AlAu24Ir3Ta8 (space group C2/m), Ta/Al site exchange, charge: 0 | ML-r2SCAN | energy to exchange two nearby atoms 0.1 eV